Estimated by a model fitted to DFT

## α-quartz SiO2, Zn dopant on a Si site next to a Cd dopant on a Si site
ML-predicted HSE06 results
remark: shallow levels aren't counted
transition level above valence band (-1/-2): 2.97 eV

## monoclinic ZrO2 [P21/c], Fe on Zr's site next to Ti on Zr's site
estimated HSE06 results
remark: shallow levels aren't counted
transition level above valence band (+3/+2): 0.11 eV

## InGaZnO4 [P2/m], Mg on In's site next to interstitial Li, an ordered alloy
surrogate HSE06 results
remark: shallow levels aren't counted
transition level above valence band (+1/0): 0.07 eV

## diamond-cubic Ge, H interstitial defect next to a C interstitial defect
ML-predicted HSE06 results
remark: shallow levels aren't counted
transition level above valence band (+1/0): 0.27 eV

## α-Al2O3, Fe interstitial defect next to a Be interstitial defect
ML-HSE06 results
remark: shallow levels aren't counted
transition level above valence band (+4/+3): 2.61 eV

## HfSiO4 [#141], Re dopant on a Si site next to a La dopant on a Si site
surrogate HSE06 results
remark: shallow levels aren't counted
transition level above valence band (+1/0): 3.13 eV

## α-quartz GeO2 [#152], Mg dopant on a Ge site next to a C dopant on an O site
ML-predicted HSE06 results
remark: shallow levels aren't counted
transition level above valence band (+2/+1): 2.8 eV

## wurtzite AlN [#186], Mn dopant on an Al site next to a C dopant on an Al site
ML-estimated HSE06 results
remark: shallow levels aren't counted
transition level above valence band (0/-1): 4.37 eV

## zinc-blende GaP, Ni interstitial defect next to a Re dopant on a Ga site
ML-HSE06 results
remark: shallow levels aren't counted
transition level above valence band (+1/0): 0.92 eV

## beta-Si3N4, Na interstitial defect next to a Zr dopant on a Si site
surrogate HSE06 results
remark: shallow levels aren't counted
transition level above valence band (0/-1): 4.15 eV

## zinc-blende ZnSe, C dopant on a Se site next to a Be dopant on a Zn site
surrogate HSE06 results
remark: shallow levels aren't counted
transition level above valence band (-1/-2): 1.15 eV

## cubic Y2O3, In dopant on an Y site next to a Hf dopant on an Y site
estimated HSE06 results
remark: shallow levels aren't counted
transition level above valence band (-1/-2): 5.52 eV

## cubic GaAs, Cu dopant on a Ga site next to a Cd dopant on a Ga site
ML-estimated HSE06 results
remark: shallow levels aren't counted
transition level above valence band (0/-1): 0.12 eV

## diamond cubic Si, Fe interstitial defect next to a substitutional N atom
estimated HSE06 results
remark: shallow levels aren't counted
transition level above valence band (+1/0): 0.44 eV

## fluorite CaF2, Na dopant on a Ca site next to a Br dopant on a F site
surrogate HSE06 results
remark: shallow levels aren't counted
transition level above valence band (+1/0): 1.92 eV

## bixbyite In2O3, Si dopant on an In site next to a Na dopant on an In site
ML-HSE06 results
remark: shallow levels aren't counted
transition level above valence band (0/-1): 0.99 eV

## BN [#216], vanadium interstitial defect next to a Mn interstitial defect
estimated HSE06 results
remark: shallow levels aren't counted
transition level above valence band (+2/+1): 3.18 eV

## hexagonal La2O3 [#164], Nb dopant on a La site next to a B dopant on a La site
surrogate HSE06 results
remark: shallow levels aren't counted
transition level above valence band (-2/-3): 4.98 eV

## antiferrodistortive SrTiO3, C interstitial defect next to an Al dopant on a Sr site
ML-predicted HSE06 results
remark: shallow levels aren't counted
transition level above valence band (+5/+3): 1.99 eV

## ordered Hf0.5Zr0.5O2 [#7], Hf vacancy next to an In dopant on a Hf site, an ordered alloy
ML-estimated HSE06 results
remark: shallow levels aren't counted
transition level above valence band (-2/-3): 1.94 eV

## baddeleyite-type HfO2, K dopant on a Hf site next to an In dopant on a Hf site
estimated HSE06 results
remark: shallow levels aren't counted
transition level above valence band (-2/-4): 2.29 eV

## anatase (TiO2), Re dopant on a Ti site next to a Cu dopant on a Ti site
surrogate HSE06 results
remark: shallow levels aren't counted
transition level above valence band (-1/-2): 3.43 eV

## wurtzite GaN, F interstitial defect next to a Cl interstitial defect
surrogate HSE06 results
remark: shallow levels aren't counted
transition level above valence band (+2/+1): 0.25 eV

## wurtzite ZnO [#186], Li interstitial defect next to a F interstitial defect
ML-estimated HSE06 results
remark: shallow levels aren't counted
transition level above valence band (+1/0): 0.15 eV